To the reader: each result here is what a machine-learned model estimates the named functional would give, not a calculation or measurement. Some random noise has been added.

For the solute segregation energy (energy with the dopant at its preferred interface site less that with it in the semiconductor) for an interface between ZrAg (relaxed from COD 1509569) and Si(001) containing a single Nb interstitial (remark: an idealized interface), the surrogate DFT-r2SCAN value is -2.7 eV.
For the dopant segregation energy (positive if the dopant prefers the semiconductor interior to every interface site) of Sb substituting for Si in the interfacial region of NbGe<sub>2</sub> (CrSi2 type)/Si(111) (remark: an idealized interface), surrogate DFT-r2SCAN yields -1.2 eV.
Going by surrogate DFT-r2SCAN, the best-site segregation energy for the Li interstitial where Ga meets SiGe(001) (remark: an idealized interface) should be about -0.83 eV.
Turning to the Hf_i defect at the junction of Pt<sub>2</sub>Ge and Si(111) (remark: an idealized interface), the surrogate DFT-r2SCAN interface segregation energy (referenced to the dopant inside the semiconductor, negative if the best interface site attracts it) amounts to -2.3 eV.
